# Properties predicted by machine learning for materials that may not exist

When LiCdTeCl (I212121) is calculated with ML-r2SCAN+rVV10, the mean electron mass is 0.29 electron masses.
When a (111)-oriented Ru2Rh surface (Fm-3m) is calculated with ML-r2SCAN, the work function is 5.04 eV.
When crystalline Al3Mo deposited on a-ZrO2 is calculated with ML-r2SCAN (remark: a learned potential made the glass; this method failed a lab check), the effective work function is 3.69 eV.
We ran ML-r2SCAN+rVV10 on Sn and Se on each other's sites in tin diselenide (SnSe2) (I-42d) (charge: 0) and found that its energy to exchange two nearby atoms is 2.77 eV.
When SnNi5As2 (Fm-3m) is calculated with ML-r2SCAN, the estimated band gap is 0.00 eV.
We ran ML-HSE06 on S_{F} in HfZnF6 (R-3) (remark: further charges may be stable) and found that its transition level above valence band (0/-1) is 5.09 eV.
When BiScNd3Pr3O12 (R-3) is calculated with ML-r2SCAN (remark: 4f levels left out), the estimated band gap is 3.55 eV.
When F_{O} in lead uranate (PbUO4) (Pbcm) is calculated with ML-HSE06 (remark: further charges may be stable), the transition level above valence band (+1/0) is 1.48 eV.
When Y5Si2Bi (I4/mcm) is calculated with ML-r2SCAN+rVV10, the plasma frequency is 1.90 eV.
When Pd and Sb on each other's sites in PdSbSe (P2_13) (charge: 0) is calculated with ML-r2SCAN, the energy to exchange two nearby atoms is 2.50 eV.
We ran ML-HSE06 on Cd2Hf2Na3KO8 (P2/m) and found that its estimated band gap is 3.86 eV.
We ran ML-r2SCAN on a (001)-oriented V3C2 surface (P4/mbm) and found that its surface energy is 2.50 J/m².
When RuV6Si (Pm-3) is calculated with ML-r2SCAN, the shear modulus is 102 GPa.
When the junction between LaAlxLu1−xO3 (x = 0.5) and Ba0.5Sr0.5Zr0.75Sn0.25O3 grown on Sr0.5Pb0.5Hf0.75Sn0.25O3(001) is calculated with an ML model of a dielectric-dependent hybrid + SOC (remark: this method failed a lab check), the electron barrier from the first layer into the second is -1.16 eV.
When a (001)-oriented MoZnCa2O6 surface (I4/m) is calculated with ML-r2SCAN+U, the surface energy is 1.11 J/m².
We ran ML-r2SCAN on amorphous SiO2/HfO2 with an oxide layer of 75% Ti and 25% Y (remark: a learned potential made the glass; this method failed a lab check; the HfO2 is largely crystalline) and found that its threshold shift is -0.119 V.
When Pu2KF6 (I4/mmm) is calculated with ML-r2SCAN+U+rVV10, the plasma frequency is 0.64 eV.
We ran ML-r2SCAN+rVV10 on ZrN(100) grown on BeO(11-20) (remark: this method failed a lab check) and found that its work of separation is 0.86 J/m².
We ran ML-r2SCAN on Ca2Ga3CoSi3Sn9 (P6_3/mmc) and found that its shear modulus is 32.0 GPa.
When In0.5625Al0.4375As0.4375P0.5625/In0.5625Ga0.4375P on InP(001) is calculated with ML-HSE06 + SOC (remark: this method failed a lab check), the electron barrier from the first layer into the second is -0.22 eV.
When Sc on Cd's site in CdZnSe2 (Cm) is calculated with ML-DD-RSH-CAM (remark: further charges may be stable), the transition level above valence band (+1/0) is 2.33 eV.
We ran ML-r2SCAN on YPd5S (P4/mmm) and found that its bulk modulus is 140 GPa.
We ran ML-r2SCAN+rVV10 with HSE06 band edges on F-43m AlSb(110) on C2/m Ga2O3(100) and found that its valence offset (film less substrate) is 3.54 eV.
When Ru2B3 on BAs(001) is calculated with ML-r2SCAN, the interface energy is 1.47 J/m².